A fitted model's guesses:

ML-r²SCAN predicts that La$_{4}$Y$_{7}$Mg$_{8}$Co$_{3}$ [P4/mmm] has a ħω_p of 2.18 eV. ML-r²SCAN predicts that Tb2Pd2Ni4P [I4/mmm] has a ħω_p of 3.27 eV. an ML model of the bands' velocities (r2SCAN, with PBEsol's spin-orbit correction) gives Sc5NiAg4 [P4/mmm] a Drude plasma frequency calculated with r2SCAN of 4.84 eV. ML-r²SCAN predicts that TiNiZn$_{2}$ [Cmmm] has a ħω_p of 4.51 eV. ML-r²SCAN predicts that NiPt$_{5}$Cu$_{6}$ [Immm] has a ħω_p of 4.96 eV. ML-r²SCAN predicts that LaNiRuGe2 [I-4m2] has a ħω_p of 3.79 eV. ML-r²SCAN gives Mn$_{2}$NiMoW$_{12}$ [P$\bar{6}$m2] a ħω_p of 3.78 eV. ML-r²SCAN gives Fe5Ir3 [Amm2] a ħω_p of 3.99 eV. ML-r²SCAN gives Ti$_{2}$InSnN [P4$_{2}$/mmc] a ħω_p of 3.69 eV. ML-r²SCAN gives MnFe$_{2}$Co$_{2}$Ge$_{4}$ [Cm] a ħω_p of 2.76 eV. ML-r²SCAN gives BaScIn2Cu7Au [P1] a ħω_p of 3.66 eV. ML-r²SCAN predicts that TaRhAs [P$\bar{6}$2m] has a ħω_p of 2.51 eV. ML-r2SCAN+rVV10 gives La2MgPtBi [P4/mmm] a ħω_p of 3.59 eV. ML-r²SCAN predicts that Cr$_{4}$SnSe$_{8}$ [R$\bar{3}$m] has a ħω_p of 1.69 eV. ML-r²SCAN gives La8RhPt2Ir [P2/m] a ħω_p of 2.45 eV. ML-r2SCAN+rVV10 gives Sr$_{5}$YTe$_{6}$ [C2/m] a ħω_p of 2.36 eV. ML-r²SCAN gives PbZnFe [Pnma] a ħω_p of 3.77 eV. ML-r²SCAN predicts that Sc3SeS3 [Cm] has a ħω_p of 2.94 eV. ML-r²SCAN gives NbZn$_{7}$Ag$_{2}$Sn$_{2}$Ir$_{6}$ [R$\bar{3}$m] a ħω_p of 3.74 eV. ML-r²SCAN predicts that Ti8ZnCdCu15Ni15 [P4/mmm] has a ħω_p of 2.85 eV. ML-r²SCAN gives NbCu$_{12}$Sn$_{3}$ [P4/mmm] a ħω_p of 4.46 eV. ML-r²SCAN gives Sc$_{12}$IrZn$_{3}$ [P4/mmm] a ħω_p of 1.82 eV. ML-r²SCAN predicts that SrPd$_{4}$Al$_{8}$ [I4/mmm] has a ħω_p of 4.46 eV. ML-r²SCAN predicts that Ti$_{2}$RhAl [I4/mmm] has a ħω_p of 3.09 eV. ML-r²SCAN gives Ba$_{2}$Sr$_{2}$Zn$_{3}$Pd$_{6}$Pt [Cmmm] a ħω_p of 3.18 eV. ML-r²SCAN predicts that Sc$_{6}$SnGe$_{2}$Se$_{3}$ [C2/m] has a ħω_p of 2.40 eV. ML-r²SCAN predicts that Nb$_{4}$CoRu$_{5}$ [C2/m] has a ħω_p of 2.89 eV. ML-r2SCAN+rVV10 gives La$_{2}$Ni$_{2}$Se [R$\bar{3}$m] a ħω_p of 2.52 eV. ML-r2SCAN+rVV10 gives LiLa$_{7}$As$_{2}$S$_{4}$ [P$\bar{4}$m2] a ħω_p of 3.14 eV. ML-r²SCAN predicts that ZrTi2Al2 [P4/mbm] has a ħω_p of 2.18 eV. ML-r2SCAN+rVV10 predicts that ordered YTe$_{0.5}$Se$_{0.375}$S$_{0.125}$ [R$\bar{3}$m] has a ħω_p of 2.33 eV. ML-r2SCAN, from the Fermi surface predicts that Nb$_{2}$Si [I4/mcm] has a mean plasma energy ħω_p of 3.49 eV.